Y2Pd3Al (space group P63/mmc) by ML-r2SCAN -> interband imaginary permittivity ε″ at 2 eV 19.3
Zr4NbSi4 (space group Pnma) by ML-r2SCAN -> interband imaginary permittivity ε″ at 2 eV 20.3